Neural-network predictions for real and hypothetical materials (not first-principles results):

- Mn8Co9Ni2 (Im-3m), (2 1 1) surface plane: an ML model of the study of adsorption in HSE06 (starting from r2SCAN's structures) adsorption energy of N by HSE06 -1.3 eV
- Ni3SnTe4 (P-3m1), (01-13) surface plane: an ML model of the study of adsorption in HSE06+D4 (starting from r2SCAN's structures) adsorption energy of CO by HSE06+D4 -1.0 eV
- GaNbSe4 (P2/c), (0 1 0) surface plane: an ML model of the study of adsorption in HSE06 (starting from r2SCAN's structures) adsorption energy of CO by HSE06 -0.2 eV
- Fe2PtCu (I4/mmm), (0 0 1) surface plane: ML-RPBE adsorption energy of C by RPBE 2.2 eV
- Y6Mg3O2N2Se6Cl2 (P-1), (0 0 1) surface plane: ML-RPBE adsorption energy of N by RPBE 1.9 eV
- Ta2FeB2 (Immm), (1 1 2) surface plane: ML-r2SCAN adsorption energy of F by r2SCAN -1.9 eV
- NiSiTe (P2_13), (1 0 0) surface plane: an ML model of the study of adsorption in HSE06 (starting from r2SCAN's structures) adsorption energy of H by HSE06 -0.3 eV
- Co3Rh2Pt4 (I4/mmm), (1 0 7) surface plane: ML-r2SCAN adsorption energy of O by r2SCAN 0.2 eV
- P2Mg4O9 (P-3c1), (0001) surface plane: an ML model of the study of adsorption in HSE06+D4 (starting from r2SCAN's structures) adsorption energy of CH3 by HSE06+D4 1.6 eV
- LiPt5 (Cmmm), (1 3 1) surface plane: ML-RPBE adsorption energy of H by RPBE -0.5 eV
- GaInO2 (P63/mmc), (0001) surface: ML-RPBE adsorption energy of N by RPBE 1.9 eV
- Hf19Si20 (Cmcm), (0 1 0) surface plane: ML-RPBE adsorption energy of N by RPBE -0.8 eV
- Hf3B4Se (P-6m2), (0001) surface plane: an ML model of the study of adsorption in HSE06+D4 (starting from r2SCAN's structures) adsorption energy of F by HSE06+D4 -2.5 eV
- ThMn2Sn2 (P4/nmm), (1 1 2) surface plane: ML-RPBE adsorption energy of H by RPBE -0.6 eV
- Pt2Zn (I4/mmm), (1 0 3) surface plane: an ML model of the study of adsorption in HSE06+D4 (starting from r2SCAN's structures) adsorption energy of OH by HSE06+D4 0.2 eV
- Ta5Sn3P (P6_3/mcm), (10-10) surface plane: an ML model of the study of adsorption in HSE06+D4 (starting from r2SCAN's structures) adsorption energy of F by HSE06+D4 -1.9 eV
- MgPd4Zn5 (P4/mmm), (110) surface: ML-RPBE adsorption energy of H by RPBE -0.1 eV
- Tm3PtAg2 (P-3m1), (0001) surface plane: ML-RPBE adsorption energy of O by RPBE -2.5 eV
- AgHfAs2 (Pm), (2 1 0) surface plane: an ML model of the study of adsorption in HSE06+D4 (starting from r2SCAN+rVV10's structures) adsorption energy of O by HSE06+D4 -0.5 eV
- V3Si4As4 (Cm), (31-1) surface: ML-r2SCAN adsorption energy of CO by r2SCAN -1.4 eV
- PrCo2BiSb (R3m), (10-14) surface plane: ML-RPBE adsorption energy of OOH by RPBE 2.7 eV
- Zr3Te (I-4), (1 0 0) surface plane: ML-RPBE adsorption energy of N by RPBE -2.9 eV
- CoAu (P4/mmm), (1 0 1) surface plane: ML-RPBE adsorption energy of Cl by RPBE -0.7 eV
- BBi (boron bismuthide) (C2/m), (1 0 0) surface plane: an ML model of the study of adsorption in HSE06 (starting from r2SCAN's structures) adsorption energy of H by HSE06 0.6 eV